# Learned estimates of DFT results for materials that may not exist

At the ML-r²SCAN+U level, RaCoSb2O7 (P21/c) shows a hole mass of 15.6 mₑ. According to ML-HSE06 + spin-orbit coupling, Y2Er2Cr3S15 (I4122) has a hole mass of 1.21 mₑ. According to ML-r²SCAN+rVV10, LiIn6As3Se2S12 (P21/c, No. 14) has a hole mass of 1.93 mₑ. At the ML-r²SCAN+rVV10 level, Rb5TaSe4F2 (Amm2, No. 38) shows a hole mass of 3.4 mₑ. According to ML-r2SCAN, Ti6MnGe3MoO22 (P4mm) has a hole mass of 8.9 mₑ. At the ML-r2SCAN level, TlBiAs2S6 (P21, No. 4) shows a hole mass of 1.63 mₑ. At the ML-r2SCAN level, Er(TeS3)F (Pca21, No. 29) shows a hole mass of 0.87 mₑ. According to ML-r2SCAN, Ag2MoO3S (C2/m, No. 12) has a hole mass of 1.48 mₑ. According to ML-r2SCAN, Li3ScP2 (P-3m1, No. 164) has a hole mass of 0.33 mₑ. According to ML-r²SCAN+rVV10, C11H15F3O2 (C2/c, No. 15) has a hole mass of 12.6 mₑ. According to ML-r²SCAN+rVV10, TlHCl (I4/mmm) has a hole mass of 0.98 mₑ. At the ML-r²SCAN+rVV10 level, Fe14H13NO4Se (I-42m, No. 121) shows a hole mass of 12.2 mₑ.